ML estimates (not simulated directly).

formula & space group & case & functional & remark & result \\
\hline
1L-SnSe2 on a ZrSiS electrode & - & - & ML-r2SCAN+rVV10 & - & work of separation without relaxation 0.26 J m⁻² \\
BiOI(001)/GeS(001) stack & - & - & ML-r2SCAN+rVV10 with HSE06 band edges & - & VBM of the film relative to the substrate -1.85 eV \\
Zn2GeS3 & C2/m & (10-1) surface & ML-DFT-r2SCAN & - & surface energy σ 0.24 J m⁻² \\
RaPt & Pm-3m & (221) slab & ML-DFT-r2SCAN & - & surface energy σ 0.54 J m⁻² \\
monolayer WSi2N4 on As(01-12) & - & - & ML-r2SCAN+rVV10 & - & work of separation without relaxation 0.33 J m⁻² \\
amorphous Si–Te–S (16 at.% Si, 57 at.% Te and 27 at.% S) & - & - & ML-r2SCAN+rVV10 & a learned potential made the glass & density 4.30 g/cm³ \\
Zr5Bi4 & I4/m & (001) slab & ML-r2SCAN+rVV10 & - & work function Φ 3.98 eV \\
PdSiC2 & Pna21 & C_Si center, growth conditions giving the lowest defect formation energy & ML-r2SCAN with HSE06 band edges & further charges may be stable & defect formation enthalpy with the Fermi energy at midgap 3.41 eV \\
bcc vanadium & - & dilute Al solute & ML-DFT-r2SCAN & - & solution enthalpy referenced to the pure solute element -0.75 eV \\
ZnNi3O4 & P-3m1 & - & ML-DFT-r2SCAN & - & incompressibility 209 GPa \\
GaSe2O5F & C2221 & - & ML-DFT-r2SCAN & without LO-TO splitting & ω_max(Γ) 909 1/cm \\
TaN(10-11) [P-62m] on trigonal GeO2(10-11) & - & - & ML-r2SCAN+rVV10 & this method failed a lab check & work of separation 2.57 J m⁻² \\
InBi2O2 & I41/amd & - & ML-r2SCAN+rVV10 & - & incompressibility 56 GPa \\
GaP/In0.9375Al0.0625As on In0.375Al0.625As(001) & - & - & ML-HSE06 + SOC & this method failed a lab check & VBM of the first layer relative to the second layer -0.25 eV \\
LuTa3O9 & P21/m & interstitial He & an ML model of the study of a defect (r2SCAN, against HSE06's band edges) & further charges may be stable & defect formation energy for a midgap Fermi level, minimized over the allowed atomic chemical potentials -0.20 eV \\
Er6CdSn6O24 & C2/m & - & ML-r2SCAN and PBEsol & - & static relative permittivity 18.4 \\
Cs2Zn3S4 & Ibam & - & ML-r2SCAN+rVV10 & - & incompressibility 35.1 GPa \\
YB12 on AlGaAs2(110) & - & - & ML-r2SCAN with HSE06 band edges & this method failed a lab check & n-SBH 0.68 eV \\
GaN with an Al0.7Sn0.3O1.5 overlayer & - & - & ML-r2SCAN with hybrid band edges & a learned potential made the glass; this method failed a lab check & ΔEc (insulator minus the semiconductor) 0.43 eV \\
Al (aluminum) & - & dilute Mn solute & ML-DFT-r2SCAN & - & solution enthalpy referenced to the pure solute element -0.61 eV \\
rhombohedral GeTe(11-20) on Rb2PtCl6(111) & - & - & ML-r2SCAN+rVV10 & this method failed a lab check & work of separation 0.23 J m⁻² \\
SrMg3SiN4 & P21/m & - & ML-r2SCANh & without LO-TO splitting & ω_max(Γ) 873 1/cm \\
In0.75Ga0.25As0.8125P0.1875/In0.375Al0.625As0.625P0.375 on GaAs(110) & - & - & ML-HSE06 + SOC & this method failed a lab check & VBM of the first layer relative to the second layer 0.58 eV \\
GaSe (gallium(II) selenide) & P-6m2 & As_Se center & ML-DFT-HSE06 & further charges may be stable & (-/0) thermodynamic transition level above the valence band edge 0.11 eV \\
amorphous Ga–Si–As–Se (26 at.% Ga, 26 at.% Si, 14 at.% As and 34 at.% Se) & - & - & ML-DFT-r2SCAN & a learned potential made the glass & εs 12.6 \\
SrCa3Al2Ag5Au8 & Cmmm & - & ML-r2SCAN, quasi-harmonic to first order & - & average linear CTE at 300 K (r2SCAN) 17.9 ppm/K \\
amorphous B0.7Y0.3O1.5 on GaN & - & - & ML-r2SCAN with hybrid band edges & a learned potential made the glass; this method failed a lab check & ΔEc (insulator minus the semiconductor) 3.38 eV \\
Ge4TeSe4O & Cc & - & ML-DFT-HSE06 & - & high-frequency dielectric constant ε∞ 6.35 \\
Co13Pt3 & Amm2 & - & ML-DFT-r2SCAN & - & heat of formation -0.03 eV/atom \\
Ge33H34ScLiN2O6 & P1 & - & ML-r2SCAN+rVV10 & - & heat of formation -0.24 eV/atom \\
HoCu2Ge2 & I4/mmm & - & ML-DFT-r2SCAN & - & incompressibility 114 GPa \\
Ag2SnTeSe2 & Cmc21 & Eu_Ag center, growth conditions giving the lowest defect formation energy & ML-r2SCAN+rVV10 with HSE06 band edges & further charges may be stable & defect formation enthalpy with the Fermi energy at midgap 0.99 eV \\